Throughout this document, values are a machine-learned model's estimates of what the named functional would produce, not calculations or measurements. Some random noise has been added.

Question: For the interface between Cr(110) and sinoite-type Si2N2O(110) containing Cl impurities at 1.3e15 cm⁻² (remark: not checked against measurements), what is the relaxed separation work (lower of the values for leaving the impurity on the film or on the substrate) in surrogate r2SCAN? Answer: 0.0 J/m2.
The interfacial work of separation (both surfaces relaxed, impurity retained by the one that binds it more strongly) for In(101) in contact with rock salt-type SrO(001) across an interface containing an amount of H equivalent to 1.23 ML (remark: not checked against measurements), according to surrogate r2SCAN, is 0.2 J/m2.
Evaluating the relaxed work of separation (impurity left on the energetically preferred surface) for the Cd(0001)/B-ended aluminium diboride-type ZrB2(0001) interface with Mg at a coverage of 3/4 ML (remark: this method has passed no lab check, and failed one on pairs that react) with surrogate r2SCAN+rVV10 gives 2.1 J/m².
When Sc(0001) bonded to B-ended ZrB2(0001) (aluminium diboride structure) with 13.2 atoms/nm² of B in between (remark: not checked against measurements) is treated with surrogate r2SCAN, the relaxed work of separation (cost per unit area of detaching the film, with the impurity on the more favourable face) is about 4.3 J/m².
Checked the surrogate r2SCAN+rVV10 relaxed work of separation (cost per unit area of detaching the film, with the impurity on the more favourable face) for Pt-ended PtCoO2(0001) (delafossite structure) covered first with an amount of Zr equivalent to 1/4 ML and then with Au(111) (remark: this method has passed no lab check, and failed one on pairs that react) and got about 3.14 J/m².
Evaluating the relaxed separation energy per unit area for the W(110)/NbO(110) (niobium monoxide structure) stack with P impurities at 1.3e15 cm⁻² between the layers (remark: not checked against measurements) with surrogate r2SCAN gives 2.4 J/m2.
In the case of β-YF3-type YF3(001) coated with Ag(111), with a sheet density of 1.1e15 Cl atoms per cm² at the boundary (remark: this method failed a lab check: a work of adhesion's change between two substrates), the work of adhesion (energy per area to part the interface into relaxed surfaces, leaving the impurity where the energy is lower) from surrogate r2SCAN+rVV10 is about 0.4 J/m2.
Question: For B-ended aluminium diboride-type TiB2(0001) covered first with 1.1e15 O atoms per square centimetre and then with Li(110) (remark: not checked against measurements), what is the relaxed work of separation in surrogate r2SCAN? Answer: about 0.1 J/m².
For Pd(111) bonded to rutile-type OsO2(110) with 5.0 atoms/nm² of Cl in between (remark: this method has passed no lab check, and failed one on pairs that react), we find the surrogate r2SCAN+rVV10 work of separation (relaxed separated slabs minus the joined interface, per unit area, with the impurity on its preferred side) to be 0.86 J/m2.
As for an interface holding F impurities at 2.2e14 cm⁻² between Sb(0001) and matlockite-type LaOBr(001) (remark: this method failed a lab check: a work of adhesion's change between two substrates), the separation energy per unit area (after relaxation, impurity kept on the side that minimizes the energy) with surrogate r2SCAN+rVV10 comes out at about 0.47 J/m2.
With the surrogate r2SCAN functional, the work of separation (relaxed separated slabs minus the joined interface, per unit area, with the impurity on its preferred side) for Pd2Si(10-11) (Fe2P structure) coated with Ta(110), with 5.9 atoms of Cl per square nanometre at the boundary (remark: not checked against measurements) works out to about 0.3 J/m2.
Method: surrogate r2SCAN; property: work of separation after relaxation; structure: CuPd(110) in contact with Sr-ended cubic perovskite-type SrVO3(001) across an interface containing N at a dose of 2.7e14 cm^-2 (remark: not checked against measurements); value: 1.2 J/m2.
When the Pd(001)/ZrO2(101) (tetragonal zirconia structure) interface with 7.7 H atoms per square nanometre (remark: not checked against measurements) is treated with surrogate r2SCAN, the interfacial work of separation (both surfaces relaxed, impurity retained by the one that binds it more strongly) is 0.3 J/m².
With exchange and correlation described by surrogate r2SCAN, the interfacial work of separation (both surfaces relaxed, impurity retained by the one that binds it more strongly) for Ru(0001) deposited over 8.8 atoms of B per square nanometre on baddeleyite-type HfO2(001) (remark: not checked against measurements) is 1.6 J/m2.
For a system consisting of Cu(111) on CaO(001) (rock salt structure) with a sheet density of 2.5e14 S atoms per cm² trapped beneath the film (remark: this method failed a lab check: a work of adhesion's change between two substrates), the surrogate r2SCAN+rVV10 relaxed adhesion energy (work per area to split the interface, minimized over which surface keeps the impurity) is 0.7 J/m2.
The surrogate r2SCAN+rVV10 result for the separation energy per unit area (after relaxation, impurity kept on the side that minimizes the energy) of a film of Ir(001) on zircon-type ZrSiO4(100) with a sheet density of 4.2e14 C atoms per cm² at the interface (remark: this method failed a lab check: a work of adhesion's change between two substrates) is 0.9 J/m².
Within the surrogate r2SCAN approximation, the relaxed separation work (lower of the values for leaving the impurity on the film or on the substrate) for TaSi2(11-21) (C40 structure) coated with CuZn(110), with 9.6 atoms/nm² of N at the boundary (remark: not checked against measurements) takes the value 0.5 J/m².
